Machine-learning estimates, not calculations

wurtzite BeO [P63mc], F on O's site next to interstitial Li / ML-predicted HSE06 (remark: shallow levels aren't counted) / transition level ε(2-/0) measured down from the CBM 1.58 eV